Estimates for ideal, clean interfaces

ML-r2SCAN+rVV10 gives Cu2GeTe3(121) on ZrS(001) a separation work of 0.69 J/m².

ML-r2SCAN+rVV10 gives HfTe5(010) on SrF2(111) (remark: this method failed a lab check: work of separation) a separation work of 0.19 J/m².